# Approximate values from a learned model for possibly hypothetical materials

GaSb/Hg0.3125Mg0.6875Te on CdTe(001) by ML-HSE06 with spin–orbit coupling (remark: this method failed a lab check) → valence band lineup (first layer measured from the second layer) 1.1 eV